Rough figures, taken from calculations and perturbed at random.

As for CdBr<sub>2</sub>/WSi<sub>2</sub>N<sub>4</sub> bilayer (remark: this method failed a lab check: barrier for holes), the hole barrier from the lower sheet into the upper with approximate r2SCAN+rVV10 with HSE06 band edges comes out at about 2.19 eV.
Property: binding energy (positive if they attract) (Al_Hf(-1) + v_O(-2) → Al_Hf–v_O(-3)); system: a missing O atom next to an Al atom occupying a Hf lattice site in HZO (HfZrO<sub>4</sub>) (Pc, an ordered alloy); approximate PBE0 value: about -0.5 eV.
What does approximate HSE06+SOC give for the electron barrier from the first layer into the second of Ga<sub>0.0625</sub>Al<sub>0.9375</sub>N/Ga<sub>0.1875</sub>Al<sub>0.8125</sub>N, coherently strained to (0001)-oriented GaN? -0.3 eV.
If you need the hole barrier from the first layer into the second for AlSb<sub>0.0625</sub>As<sub>0.9375</sub>/ZnTe<sub>0.375</sub>S<sub>0.625</sub>, coherently strained to (110)-oriented GaAs, approximate HSE06+SOC gives about 0.3 eV.
Estimated metastable transition level below conduction band (+1/0) for a Sn atom occupying a Ga lattice site next to a F atom occupying an O lattice site in monoclinic gallium oxide (approximate HSE06 hybrid DFT): 0.94 eV.
Next is a Ta atom occupying a Zr lattice site next to a Cl atom occupying an O lattice site in baddeleyite (zirconia) (remark: the host may rearrange around Cl_O(+3)), where approximate HSE06 hybrid DFT puts the binding energy (positive if they attract) (Cl_O(+3) + Ta_Zr(+1) → Cl_O–Ta_Zr(+4)) at -0.08 eV.
If approximate r2SCAN+rVV10 with HSE06 band edges is used for tetragonal GeO<sub>2</sub>(110) on top of WS<sub>2</sub>(0001), the resulting conduction offset (film less substrate) is -1.88 eV.
For the 1L WSSe (Se side down)/NbN(100) interface, the unrelaxed work of separation at the approximate r2SCAN+rVV10 level of theory is about 1.1 J/m².
If approximate r2SCAN meta-GGA is used for O on P's site next to a vacancy of P in zinc-blende InP (F-43m) (remark: the host may rearrange around O_P–v_P(0)), the resulting metastable transition level above valence band (+1/0) is about 1.1 eV.
System: a Σ = 5 (310) molybdenum grain boundary with oxygen segregated to the tight substitutional site; functional: approximate HSE06 (Ansatz, on a learned potential's structure, mesh ang: 24); segregation energy per defect: about -2.5 eV.
Approximate r2SCAN meta-GGA metastable transition level above valence band (+1/0) for a N atom occupying an O lattice site next to a N atom occupying an O lattice site in anatase titanium dioxide (I4<sub>1</sub>/amd) (remark: a level of N_O–N_O may be missing): about 2.30 eV.
This section concerns C substituting for Ge or Si at the Ge/Si(001) heterointerface (1.69×10¹⁴ per cm²), whose shift of the band offsets (Ge less Si) in approximate HSE06 hybrid DFT is about -0.01 eV.
Our approximate r2SCAN meta-GGA estimate of the migration barrier (within the (0 0 1) plane) for Ca<sub>i</sub> diffusion in wurtzite beryllium oxide (P6<sub>3</sub>mc, 2+ charge state) (remark: r2SCAN's barrier changed by +0.30 eV from the smaller supercell to the larger, so it may not be converged in the cell's size) is 1.8 eV.
What does approximate HSE06 hybrid DFT give for the migration barrier (along [0 0 1]) of interstitial vanadium diffusion in zircon-type hafnium silicate (I4<sub>1</sub>/amd, 2+ charge state, unpaired electrons: 3)? about 0.44 eV.
With exchange and correlation described by approximate HSE06 hybrid DFT, the segregation energy (from the interior of Si) for S substituting for Ge or Si at the Ge/Si(110) heterointerface (1.59×10¹⁴ per cm²) is -0.4 eV.
Approximate r2SCAN meta-GGA | iron substituted for aluminum or gallium at the interface between AlAs and the GaAs(001) substrate (1.56×10¹⁴ per cm²) | energy relative to the main interface site (in place of Ga, in the fourth atomic layer of GaAs) | about 0.0 eV
Result for interstitial In in the amorphous film of an a-Ti<sub>0.50</sub>(Si,Ge)0.50/Si<sub>0.5</sub>Ge<sub>0.5</sub> contact (site 3, 4 Ti, 3 Ge and 3 Si neighbors, sample 17), approximate HSE06+SOC level, shift of the electron barrier: about -0.1 eV.
